- CdH2SeBr2 (Cmc21, orthorhombic): ML-r²SCAN+rVV10 electron effective mass 0.36 m_e
- Pb2WMoO8 (I-4, tetragonal): ML-r²SCAN+rVV10 electron effective mass 2.00 m_e
- Gd2YReSiH2Cl10 (C2/c, monoclinic): ML-r²SCAN+rVV10 electron effective mass 19.5 m_e
- AlIn3Ga2As6 (Pn-3m, cubic): ML-HSE06 with spin-orbit coupling where it matters, over all directions electron effective mass 0.087 m_e
- C12H8FN2O2V (P-1, triclinic): ML-r²SCAN+rVV10 electron effective mass 9.3 m_e
- Cu2MgGeTe4 (I-42m): ML-r²SCAN+rVV10 electron effective mass 0.32 m_e
- C12H12BIN8Bi (P-1, triclinic): ML-r²SCAN+rVV10 electron effective mass 5.2 m_e
- Li2BeCdAs2 (P-4m2, tetragonal): ML-r²SCAN electron effective mass 0.28 m_e
- GaHF4 (R3c): ML-r²SCAN electron effective mass 0.56 m_e
- Cs4P2S9 (C2/c), carriers: electrons: ML-HSE06 with spin-orbit coupling where it matters, over all directions electron effective mass 2.63 m_e
- FeCrSO6 (P42nm): ML-r²SCAN+U electron effective mass 6.3 m_e
- Na7O2BrCl2 (I4/mmm, tetragonal): ML-r²SCAN+rVV10 electron effective mass 0.40 m_e
- La12MoW3O28 (C2221, orthorhombic): ML-r²SCAN+U electron effective mass 5.5 m_e
- Cs2PuSe3 (C2/m, monoclinic): ML-r²SCAN+rVV10 electron effective mass 13.1 m_e
- Cs7TlSb14Cl50 (P-1, triclinic): ML-r²SCAN+rVV10 electron effective mass 2.63 m_e
- PbCdBr4 (I41/amd, tetragonal): ML-r²SCAN+rVV10 electron effective mass 0.75 m_e
- RbAgYCl5 (C2/c, monoclinic): ML-r²SCAN+rVV10 electron effective mass 0.78 m_e
- RbAgAl2Cl8 (R-3, rhombohedral): ML-r²SCAN+rVV10 electron effective mass 0.47 m_e
- C16H16BrNO2S (P-1, triclinic): ML-r²SCAN+rVV10 electron effective mass 7.3 m_e
- K3Na3Y2P4O16 (I-42m, tetragonal): ML-r²SCAN electron effective mass 0.56 m_e
- manganese disulfide (MnS2) (Pnma, orthorhombic): ML-r²SCAN+U electron effective mass 1.20 m_e
- BaV2O4(SeO3)2·Hf2O (P21/c, monoclinic): ML-r²SCAN electron effective mass 12.2 m_e
- Cs2NiO3 (P222): ML-r²SCAN+U electron effective mass 19.3 m_e
- Ti8SiGe7O32 (P-3, trigonal): ML-r²SCAN+rVV10 electron effective mass 3.4 m_e
- Ca3VSe18 (I-43d, cubic): ML-r²SCAN+rVV10 electron effective mass 1.99 m_e
- Ba2NdBiO6 (I4/m, tetragonal): ML-r²SCAN electron effective mass 0.54 m_e
- MnWS4 (I-4): ML-r²SCAN+U+rVV10 electron effective mass 1.45 m_e
- BaGd2O2F4 (I4/mmm, tetragonal): ML-r²SCAN electron effective mass 6.7 m_e
- FrK2Cu3P2 (R-3m): ML-r²SCAN electron effective mass 0.34 m_e
- Rb2PrTe2I (P-3m1, trigonal): ML-r²SCAN+rVV10 electron effective mass 0.64 m_e
- Mn3MoN4 (Pmn21, orthorhombic): ML-r²SCAN electron effective mass 2.17 m_e
- NaZn2AtN6 (Pmmm): ML-r²SCAN+U electron effective mass 0.66 m_e